Surrogate-model predictions

HfO2 [Pca21], C on O's site next to interstitial F by surrogate HSE06 => complex binding energy for total charge 0 1.56 eV
alpha-quartz GeO2 [P3121], W substituting for Ge paired with Ti substituting for Ge at nearest-neighbour distance by estimated HSE06 => binding energy of the pair in charge state 0 0.21 eV
wurtzite AlN [P63mc], O_N substitution next to silicon substituting for nitrogen by estimated HSE06 => binding energy (positive if they attract) (between neutral defects) 3.49 eV
diamond, Mg at a C site next to Zn on the C site by ML-HSE06 => charge-conserving binding energy for Mg_C(+1) + Zn_C(0) → Mg_C–Zn_C(+1) 6.29 eV
alpha-quartz SiO2, interstitial Cu atom in the first coordination shell of one H atom in an interstitial position by ML-predicted HSE06 => neutral complex dissociation energy 4.11 eV
cubic InP [F-43m], substitutional As on the In sublattice next to an extra, interstitial Cu atom by ML-estimated HSE06 => energy lowering upon pairing, As_In(+2) + Cu_i(+1) → As_In–Cu_i(+3) -0.58 eV
wurtzite GaN, complex of a Na_Ga substitution and a carbon atom at an interstitial site by ML-HSE06 => charge-conserving binding energy for Na_Ga(-1) + C_i(+2) → Na_Ga–C_i(+1) 2.49 eV
c-In2O3, Ba at a site normally held by In in the first coordination shell of the Ge_In substitutional defect by ML-predicted HSE06 => energy released by the reaction Ba_In(-1) + Ge_In(+1) → Ba_In–Ge_In(0) 0.74 eV
Hf0.5Zr0.5O2 in hafnia's polar orthorhombic form, with Hf and Zr in alternate (001) planes, complex of a single K atom replacing Zr and Ga substituting for Hf at nearest-neighbour separation by estimated HSE06 => binding energy for E_F pinned at mid-gap 0.09 eV
zinc-blende BAs, As on B's site next to O on As's site by ML-HSE06 => binding energy (positive if they attract) (As_B(+1) + O_As(0) → As_B–O_As(+1)) 2.49 eV
wurtzite ZnO [P63mc], substitutional Mg on the Zn site next to Ta at a site normally held by Zn by estimated HSE06 => binding energy, neutral complex from neutral partners 0.01 eV
bixbyite Y2O3, complex of Cu at a site normally held by Y and the Ga_O substitutional defect at nearest-neighbour separation by ML-HSE06 => stabilization energy of the pair in Cu_Y(-2) + Ga_O(0) → Cu_Y–Ga_O(-2) 1.74 eV